Estimates, from a fitted model

# ML-estimated total thermal conductivity [W/(cm K)]; ML-estimated bulk modulus [gigapascals]; ML-estimated shear modulus [gigapascals]
Re4Te13 is 0.048 40.5 19.8
Ga2Fe is 0.032 125 63
Cd2Gd5Sb2 is 0.027 56 30.0
VTe5 is 0.047 27.1 11.6
triclinic Sb2As3H3O9 [#2] is 0.016 23.6 13.9
EuTi0.91Nb0.09O3 is 0.033 182 96
tetragonal ErSbSe2O [#129] is 0.016 64 28.9
VNdBa3Te3O13 is 0.010 53 25.9
Bi2Zn2Yb is 0.019 46.0 19.4
Se0.92Te0.08Sb4 is 0.0079 42.1 19.6
orthorhombic InPrSe3 [#63] is 0.009 61 25.9
NaPS2 is 0.019 20.8 11.0
Al2SiS5 is 0.030 50.1 29.6
orthorhombic BeAl1.99Cr0.01O4 [#62] is 0.30 247 163
Mg8SiSn3 is 0.038 44.9 36.6
CrHfF7 is 0.028 48.5 37.2
monoclinic CrTeS4 [#10] is 0.023 36.6 22.8
B2GeO5 is 0.09 80 61
Co4LaS12 is 0.041 85 58
Sb0.92N0.08 is 0.033 42.0 23.4
MgSiN2Yb0.014Er0.006O0.03 is 0.18 180 106
Ti0.97Ta0.03O0.0018 is 0.17 106 45.7
Cr2TiBr2O4 is 0.035 52 33.4
CsY0.98Er0.02F4 is 0.017 41.0 18.8
Ni3Y3Sb4 is 0.028 95 52
MnS3F is 0.021 31.6 17.6
monoclinic BiMnRh3 [#12] is 0.10 161 54
GaAs0.36Sb0.64 is 0.12 63 38.4
Cd8P is 0.21 52 14.8
Er2S7Sn2 is 0.009 68 33.2
MgFeP is 0.066 100 66
CsBiTe2 is 0.0057 26.2 14.4